Zn2B2O5 (P-1); ML-r²SCAN; hole mass 3.5 m_e
SrLaAs (I4/mmm); ML-r2SCAN+rVV10; bulk modulus 44.6 GPa
LaMg4ScGa3Au3 (R-3m); ML-r²SCAN; phonon-limited resistivity at 300 K 26.1 μΩ cm
Ta2O5 (C2/c), tungsten-for-tantalum substitution; ML-r2SCAN with HSE06 band edges (remark: further charges may be stable); transition level above valence band (+1/0) 3.62 eV
β-Ga2O3 (001) covered by Y5Si3; ML-r²SCAN; interface energy -3.93 J/m²
Ca0.5Ba0.5GeO3/BaSnO3 on Ca0.5Pb0.5HfO3(001); an ML model of a dielectric-dependent hybrid with spin–orbit coupling (remark: this method failed a lab check); hole barrier from the first layer into the second 0.79 eV
a-Al2O3–ZrAu interface; ML-r²SCAN (remark: a learned potential made the glass; this method failed a lab check); effective work function 3.90 eV
a-SiO2/(Dy,Po)Ox/a-HfO2 (Dy:Po = 75:25 in the interlayer); ML-r²SCAN (remark: a learned potential made the glass; this method failed a lab check; the HfO2 is largely crystalline); threshold shift -0.684 V
Cd2AuAlCo4 (I-4m2); ML-HSE06; estimated band gap 0.00 eV
a-Al2O3–crystalline NbTaN2 interface; ML-r²SCAN (remark: a learned potential made the glass; this method failed a lab check); effective work function 4.86 eV
C16H28N6O16U2 (I41/amd); ML-r2SCAN+rVV10; formation energy -0.79 eV per atom
LaNi2Rh (R-3m); ML-PBEsol; shear modulus 41.3 GPa
WTe2 (001) [Pmn2_1]/K2Se (110) [Fm-3m] interface, lattice match 2; ML-r2SCAN+rVV10 with HSE06 band edges (remark: this method failed a lab check); electron barrier 2.15 eV
CsRuIr2O6 (Cmcm); ML-r²SCAN; plasma frequency 1.47 eV
Mg3Au2Cd (P-3m1), migration of the gold vacancy, path: the easiest; ML-r2SCAN on a learned potential's paths; migration barrier 1.24 eV
BiFeBr4 (P4/nnc); ML-r2SCAN+D4; formation energy -0.65 eV per atom
AgGeIO6 (P312), missing oxygen atom; ML-HSE06 (remark: further charges may be stable); transition level above valence band (+1/0) 0.40 eV
amorphous Ti17.9Bi7.4Ta5.1Si3.4O66.3; ML-r2SCAN+rVV10 (remark: a learned potential made the glass); formation energy -2.87 eV/atom
Ca2BiVO6 (Cmc21), Sn on Bi's site; ML-r2SCAN with HSE06 band edges (remark: further charges may be stable); transition level above valence band (0/-1) 2.25 eV
Li2ThSnSe4 (P2/m), (100) surface plane, from the bulk band edges; ML-r2SCAN+rVV10; ionization energy 4.29 eV
MnFeSiO5 (Pnnm), (010) surface plane; ML-r2SCAN+U; ionization energy 7.26 eV
Rb3P7 (P4_1); ML-r2SCAN+rVV10; electron effective mass 1.74 electron masses
PrOF (R-3m); ML-HSE06; electronic permittivity 3.26
a-HfO2–Mo3Re interface; ML-r²SCAN (remark: a learned potential made the glass); unrelaxed work of separation 2.79 J/m²
Ag2CdSnO3Te (Cm); ML-r²SCAN; bulk modulus 71 GPa
NaZnAl (Pnma); ML-r²SCAN; shear modulus 26.7 GPa
GaAs0.9375Sb0.0625/AlAs0.6875Sb0.3125 on In0.75Al0.25As(001); ML-HSE06 with spin–orbit coupling (remark: this method failed a lab check); electron barrier from the first layer into the second 0.65 eV
Ti3Si2B2 (P-3m1), paired Ti-on-Si and Si-on-Ti antisites, charge: 0; ML-r²SCAN; energy to exchange two nearby atoms 3.30 eV
Na2LiGdI6 (P2_13); ML-r2SCAN+rVV10; hole mass 2.52 m_e
Ba2SrFeO4 (P2/m); ML-r2SCAN+U; hole mass 4.1 m_e
TiCoO3 (P-1); ML-r2SCAN+U; hole mass 8.0 m_e
Gd2CCl2 (P-3m1), at 300 K; ML-r2SCAN+rVV10; isotopically pure lattice thermal conductivity 6.6 W/(m K)